Within an ML model of a learned potential, amorphous gallium-magnesium-antimony-tellurium-sulfur (30 at.% Ga, 13 at.% Mg, 20 at.% Sb, 4 at.% Te and 33 at.% S) is found to have a density of 4.3 g/cm³. Within ML-r²SCAN, the (301) surface plane of Mg$_5$In$_2$Pd [I4/mcm] is found to have a work function of 3.8 eV. Within ML-r²SCAN, the (10-10) surface of Ta3V2Ge3 [P63/mcm] is found to have a surface energy of 2.0 J/m2. Within ML-r²SCAN, Sm$_5$O$_4$(SeO$_3$)$_2$Cl$_3$ [C2/m] is found to have a mean electron mass of 1.7 m_e. Pa-3 PdAs2(100) on I4/mmm Rb2HgO2(001) was studied in ML-r²SCAN+rVV10 with HSE06 band edges (remark: this method failed a lab check), where its electron barrier equals 2.7 eV. K$_2$PdF$_6$ [Fm$\bar{3}$m] was studied in ML-HSE06, where its electronic permittivity equals 2.2. Within ML-r²SCAN, the (001) surface plane of Mg$_2$HgCd$_2$Se$_5$ [I$\bar{4}$m2] is found to have an ionization energy of 6.1 eV. a bilayer of SnSeS was studied in ML-r²SCAN+rVV10 (remark: this method failed a lab check), where its work of separation equals 0.25 J/m². Within ML-HSE06, Li$_4$ThTe$_4$ [P$\bar{3}$m1] is found to have a predicted band gap of 2.2 eV. Within ML-r²SCAN+rVV10, CsLiOsCl$_6$ [P312] is found to have a hole mass of 10 m_e. Within ML-HSE06+SOC, the interface of Al$_{0.875}$Ga$_{0.125}$As$_{0.8125}$P$_{0.1875}$ with Al$_{0.625}$Ga$_{0.375}$As$_{0.875}$Sb$_{0.125}$, coherently strained to (110)-oriented In$_{0.25}$Al$_{0.75}$As (remark: this method failed a lab check) is found to have a hole barrier from the first layer into the second of -0.3 eV. Within ML-HSE06, the (11$\bar{1}$) surface plane of SrH$_2$Se$_4$O$_{14}$ [P2$_1$/c] (from the bulk band edges) is found to have an ionization energy of 9.5 eV. Within ML-HSE06, the (101) surface plane of Ga$_4$SnSb$_2$Se [I$\bar{4}$2m] (from the bulk band edges) is found to have an ionization energy of 4.8 eV. Within ML-r²SCAN+rVV10 with HSE06 band edges, P4/nmm BiOI(001) on R-3c Ga2O3(0001) is found to have a valence offset (film less substrate) of 0.0 eV. Lu15In32GaO72 [P3] was studied in ML-HSE06, where its predicted band gap equals 3.5 eV. Within ML-r²SCAN+rVV10, Rb$_3$Tl$_3$HgCl$_8$ [R$\bar{3}$m] is found to have a mean electron mass of 0.8 m_e. Within ML-r²SCAN, quasi-harmonic to first order, RaSiP$_2$ [I$\bar{4}$2d] is found to have a mean linear thermal expansion at 300 K by r2SCAN of 11 10⁻⁶/K. Within ML-r²SCAN+rVV10, GaSe monolayer on a TiSe$_2$ electrode is found to have a unrelaxed work of separation of 0.2 J/m². Within ML-r²SCAN, BaRh$_2$(SeO$_3$)$_4$ [P2/m] (temperature: 300 K) is found to have an isotopically pure lattice thermal conductivity of 4 W/(m K). The (0001) surface plane of RbPtRh$_3$O$_8$ [P6$_3$/mmc] was studied in ML-r²SCAN+U, where its work function equals 3.4 eV. Within ML-r²SCAN+rVV10 with HSE06 band edges, Pnnm NiSb$_2$(101)/P$\bar{4}$m2 Ga$_2$AsP(100) [zincblende (110)] (remark: this method failed a lab check) is found to have an electron barrier of 1.2 eV. Within ML-r²SCAN+rVV10, a neutral v$_{\mathrm{Nd}}$ center in PrNdTe$_2$ [P6$_3$mc] (Nd-rich) is found to have a defect formation energy of 1.5 eV. Within an ML model of a learned potential, amorphous germanium-antimony-sulfur (28 at.% Ge, 14 at.% Sb and 58 at.% S) is found to have a density of 3.4 g/cm³. Within ML-HSE06, amorphous silicon-antimony-selenium-sulfur (9 at.% Si, 23 at.% Sb, 57 at.% Se and 11 at.% S) (remark: a learned potential made the glass) is found to have a predicted gap without tail states of 2.0 eV.